Approximate values from a learned model:

Formula  Theory  Remark  Result
cubic RuSi (110) deposited on rhombohedral Bi2Te3 (0001)  ML-r2SCAN+rVV10 with HSE06 band edges  -  E_v(RuSi) - E_v(Bi2Te3) 0.55 eV
rhombohedral CsICl2 (11-20) deposited on cubic InP (110), fit 3  ML-r2SCAN+rVV10 with HSE06 band edges  -  E_v(CsICl2) - E_v(InP) -1.35 eV
rhombohedral RbHoO2 (10-14) deposited on tetragonal LaOF (101), fit 4  ML-r2SCAN+rVV10 with HSE06 band edges  4f levels left out  E_v(RbHoO2) - E_v(LaOF) 0.72 eV
Fm-3m CaF2(110) on I-42m Cu2ZnGeSe4(001)  ML-r2SCAN+rVV10 with HSE06 band edges  -  E_v(CaF2) - E_v(Cu2ZnGeSe4) -4.82 eV
Pm-3m SrTiO3(100) on F-43m YPtSb(110)  ML-r2SCAN+rVV10 with HSE06 band edges  -  E_v(SrTiO3) - E_v(YPtSb) -3.48 eV
SnSe (010) (Cmcm) deposited on orthorhombic La3TaO7 (001)  ML-r2SCAN+rVV10 with HSE06 band edges  -  E_v(SnSe) - E_v(La3TaO7) 2.91 eV
half-Heusler YNiSb (110) deposited on hexagonal K3P (0001)  ML-r2SCAN+rVV10 with HSE06 band edges  -  E_v(YNiSb) - E_v(K3P) 0.90 eV
brownmillerite-type Ca2Al2O5 (010) deposited on rhombohedral MgB9N (10-11)  ML-r2SCAN+rVV10 with HSE06 band edges  -  E_v(Ca2Al2O5) - E_v(MgB9N) -2.27 eV
cubic ScN (100) deposited on monoclinic ZnWO4 (010)  ML-r2SCAN+rVV10 with HSE06 band edges  -  E_v(ScN) - E_v(ZnWO4) 3.36 eV
Fm-3m SrS(100) on Ibam SiSe2(010)  ML-r2SCAN+rVV10 with HSE06 band edges  -  E_v(SrS) - E_v(SiSe2) 1.16 eV
I4/mmm BaO2(001) on 6H SiC(0001)B  ML-r2SCAN+rVV10 with HSE06 band edges  -  E_v(BaO2) - E_v(SiC) -0.17 eV
cubic LiCl (100) deposited on layered antiperovskite Na4OI2 (001)  ML-r2SCAN+rVV10 with HSE06 band edges  -  E_v(LiCl) - E_v(Na4OI2) -2.51 eV
P21/c SrNb2O6(010) on F-43m GaAs(100)  ML-r2SCAN+rVV10 with HSE06 band edges  -  E_v(SrNb2O6) - E_v(GaAs) -3.85 eV
rhombohedral NaInSe2 (10-14) deposited on kesterite Cu2ZnSnS4 (001), fit 2  ML-r2SCAN+rVV10 with HSE06 band edges  -  E_v(NaInSe2) - E_v(Cu2ZnSnS4) -0.87 eV
tetragonal SnO2 (100) deposited on rhombohedral Ba3Nb2O8 (0001)  ML-r2SCAN+rVV10 with HSE06 band edges  -  E_v(SnO2) - E_v(Ba3Nb2O8) -2.65 eV
R-3m TlErS2(0001) on Fm-3m MgSe(100)  ML-r2SCAN+rVV10 with HSE06 band edges  4f levels left out  E_v(TlErS2) - E_v(MgSe) 1.45 eV
hexagonal Sc2O2S (0001) deposited on cubic InP (111)B  ML-r2SCAN+rVV10 with HSE06 band edges  -  E_v(Sc2O2S) - E_v(InP) -1.10 eV
loellingite FeAs2 (001) deposited on tetragonal Sr3SiO5 (110)  ML-r2SCAN+rVV10 with HSE06 band edges  -  E_v(FeAs2) - E_v(Sr3SiO5) 1.70 eV
cubic SrN2O6 (110) deposited on tetragonal CuInSe2 (110), fit 2  ML-r2SCAN+rVV10 with HSE06 band edges  -  E_v(SrN2O6) - E_v(CuInSe2) -4.25 eV
orthorhombic KAs (010) deposited on cubic Bi4Si3O12 (110)  ML-r2SCAN+rVV10 with HSE06 band edges  -  E_v(KAs) - E_v(Bi4Si3O12) 3.09 eV
R-3m KDyS2(10-11) on F-43m ZnSe(110)  ML-r2SCAN+rVV10 with HSE06 band edges  4f levels left out  E_v(KDyS2) - E_v(ZnSe) -0.26 eV
orthorhombic FeSe2 (101) deposited on tetragonal ZrO2 (001)  ML-r2SCAN+rVV10 with HSE06 band edges  -  E_v(FeSe2) - E_v(ZrO2) 3.38 eV
Fm-3m Li2O(111) on P63/mmc AgAlO2(10-10)  ML-r2SCAN+rVV10 with HSE06 band edges  -  E_v(Li2O) - E_v(AgAlO2) 0.96 eV
Pnma SrCO3(001) on R-3m RbSmSe2(10-14)  ML-r2SCAN+rVV10 with HSE06 band edges  4f levels left out  E_v(SrCO3) - E_v(RbSmSe2) -2.31 eV